Machine-learning estimates for known or invented materials

AsN3H6F2 (No. 155) | ML-HSE06 hybrid DFT | predicted electronic band gap: 5.3 eV
FeRhMoO6 (No. 102) | ML-HSE06 hybrid DFT | predicted electronic band gap: 1.5 eV
Cs3Tb2Br9 (No. 167) | ML-HSE06 hybrid DFT (remark: 4f levels left out) | predicted electronic band gap: 5.2 eV
Hg2Cd3TeS4 (No. 119) | ML-HSE06 hybrid DFT | predicted electronic band gap: 0.7 eV
CsBiO3 (R-3) | ML-HSE06 hybrid DFT | predicted electronic band gap: 2.6 eV
Ni2Gd2O5 (No. 99) | ML-HSE06 hybrid DFT | predicted electronic band gap: 2.6 eV
VCa2S14 (P312) | ML-HSE06+D3 | predicted electronic band gap: 2.0 eV
As3H11C8O11 (No. 2) | ML-HSE06 hybrid DFT | predicted electronic band gap: 4.2 eV
potassium superoxide (No. 71) | ML-HSE06 hybrid DFT | predicted electronic band gap: 1.9 eV
TaRh3WS16 (I4/mmm) | ML-HSE06 hybrid DFT | predicted electronic band gap: 0.2 eV
In2V6O9 (No. 12) | ML-HSE06 hybrid DFT | predicted electronic band gap: 0.9 eV
C10H17ClO3Cr (No. 2) | ML-HSE06 hybrid DFT | predicted electronic band gap: 4.5 eV
Mg2CoAt2I4 (No. 160) | ML-HSE06 hybrid DFT | predicted electronic band gap: 2.4 eV
Ca16NiS15 (No. 229) | ML-GW (G0W0 from r2SCAN) | predicted electronic band gap: 2.6 eV
Li2AlInTe3Se (No. 4) | ML-HSEsol | predicted electronic band gap: 2.6 eV
Ge10Mo3IrRu (No. 38) | ML-HSE06 hybrid DFT | predicted electronic band gap: 0.0 eV
Sb6Mo17GeO36 (No. 1) | ML-HSE06 hybrid DFT | predicted electronic band gap: 1.6 eV
CsCaH3 (Cc) | ML-HSE06 hybrid DFT | predicted electronic band gap: 4.2 eV
Ca2MgZn2Si3 (P63/mmc) | ML-HSE06 hybrid DFT | predicted electronic band gap: 0.0 eV
Rb4Mg3ZnF12 (No. 2) | ML-HSE06 hybrid DFT | predicted electronic band gap: 8.3 eV
KNaGdScS4 (No. 14) | ML-GW (G0W0 from r2SCAN) | predicted electronic band gap: 3.7 eV
Tb2OSeF2 (No. 176) | ML-HSE06 hybrid DFT (remark: 4f levels left out) | predicted electronic band gap: 3.9 eV
Mg7SCl12 (No. 148) | ML-HSE06 hybrid DFT | predicted electronic band gap: 6.2 eV
CsYHgSe3 (No. 63) | ML-HSE06 hybrid DFT | predicted electronic band gap: 2.3 eV
AuRu11O48 (P1) | ML-HSE06 hybrid DFT | predicted electronic band gap: 1.8 eV
Si3As2S3 (C2) | ML-HSE06 hybrid DFT | predicted electronic band gap: 2.3 eV
GeCr(PO4)2 (P21/m) | ML-HSE06 hybrid DFT | predicted electronic band gap: 3.0 eV
Mg2Y2Mo2O9 (No. 165) | ML-HSE06 hybrid DFT | predicted electronic band gap: 1.5 eV
RaGe(BO3)2 (No. 148) | ML-HSE06 hybrid DFT | predicted electronic band gap: 6.0 eV
Rb2LiLa(BO3)2 (No. 57) | ML-HSE06 hybrid DFT | predicted electronic band gap: 5.8 eV
ErAl3(AsO3)4 (No. 5) | ML-HSE06 hybrid DFT (remark: 4f levels left out) | predicted electronic band gap: 5.4 eV
RbSr2ReN4 (No. 31) | ML-HSE06 hybrid DFT | predicted electronic band gap: 3.4 eV